Machine-learning estimates for materials that may not exist (not first-principles results).

| Compound | Symmetry | Theory | Hole density of states mass [m_e] |
|---|---|---|---|
| Cs2SnH5F | I4mm | ML-r²SCAN+rVV10 | 2.4 |
| ordered Ge2.75Si0.25N4 | Pm | ML-r2SCAN meta-GGA | 3.4 |
| TlCeVO6 | C2 | ML-r2SCAN meta-GGA | 5 |
| Eu2Sn2O7 (europium stannate) | Fd-3m | ML-r2SCAN meta-GGA | 7 |
| CaAl2Se2S2 | Cccm | ML-r²SCAN+rVV10 | 1.5 |
| Si16H14N4ONa | P-1 | ML-r²SCAN+rVV10 | 4 |
| K2Zn7Sn2As8 | P-4m2 | ML-r²SCAN+rVV10 | 1.5 |
| Ba15Pd5O24 | R32 | ML-r2SCAN meta-GGA | 7 |
| BaBrF (barium fluorobromide) | Pnma | ML-r²SCAN+rVV10 | 5 |
| BaSrFe2F8 | P-1 | ML-r²SCAN+U | 28 |
| RbPd(BF4)F2 | P1 | ML-r2SCAN meta-GGA | 18 |
| C16H20Co2MgSe2O22 | P-1 | ML-r²SCAN+rVV10 | 10 |